Estimates for ideal, clean interfaces

ML-estimated r2SCAN+rVV10 predicts that orthorhombic ScSi(010) grown on chalcopyrite MgGeP2(110) (remark: this method failed a lab check: work of separation) has a work of separation of 1.74 J m-2.
ML-estimated r2SCAN+rVV10 predicts that cubic GaAs(110) grown on cubic Cs2PtCl6(110) has a work of separation of 0.26 J m-2.
ML-estimated r2SCAN+rVV10 predicts that cubic YMg(111) grown on orthorhombic PtGe2(101) has a work of separation of 3.03 J m-2.
ML-estimated r2SCAN+rVV10 gives the cubic perovskite-structured SrVO3(110)–Ni(111) interface (remark: this method has passed no lab check, and failed one on pairs that react) a work of separation of 1.48 J m-2.
ML-estimated r2SCAN+rVV10 gives cubic YPt3(110) grown on tetragonal HfO2(100) (remark: this method failed a lab check: work of separation) a work of separation of 1.66 J m-2.
ML-estimated r2SCAN+rVV10 predicts that cubic YPo(100) grown on rutile RuO2(110) has a work of separation of 3.5 J m-2.
ML-estimated r2SCAN+rVV10 predicts that P42/nmc HfO2(100) on Pm-3m BaZrO3(110) has a work of separation of 2 J m-2.
ML-estimated r2SCAN+rVV10 predicts that the tugarinovite-structured MoO2(010)–Hf(0001) interface (remark: this method has passed no lab check, and failed one on pairs that react) has a work of separation of 4.24 J m-2.
ML-estimated r2SCAN+rVV10 predicts that cubic CoSi2(110) grown on tetragonal MoSi2(001) has a work of separation of 2.96 J m-2.
ML-estimated r2SCAN+rVV10 predicts that hexagonal Sm(0001) grown on cubic Sc3InN(110) has a work of separation of 1.9 J m-2.
ML-estimated r2SCAN+rVV10 gives TiAl(101) on MoN(10−10) (δ-MoN structure) (remark: this method has passed no lab check, and failed one on pairs that react) a work of separation of 3.42 J m-2.
ML-estimated r2SCAN+rVV10 gives hexagonal NiSb(10-10) grown on hexagonal TiB2(0001) a work of separation of 3.27 J m-2.
ML-estimated r2SCAN+rVV10 gives A15 Nb3Au(111) grown on trigonal Ti2O(0001) a work of separation of 4.22 J m-2.
ML-estimated r2SCAN+rVV10 gives cementite-type Cr3C(011) grown on orthorhombic Bi2SiO5(110) (remark: this method failed a lab check: work of separation) a work of separation of 2.69 J m-2.
ML-estimated r2SCAN+rVV10 gives Pnma NiGe(101) on Pnnm NiSb2(010) a work of separation of 1.71 J m-2.
ML-estimated r2SCAN+rVV10 predicts that Pm-3n W(100) on P4/mmm MnIr(112) has a work of separation of 5.1 J m-2.